Surrogate-model predictions

1. monoclinic HfO2, (O_i–Y_Hf) defect complex: estimated DFT-HSE06 (remark: shallow levels aren't counted) ε(-/3-) − E_v 2.69 eV
2. 3C-SiC (space group F-43m), (Ge_Si–Al_C) defect complex: estimated DFT-HSE06 (remark: shallow levels aren't counted) ε(2+/+) − E_v 0.39 eV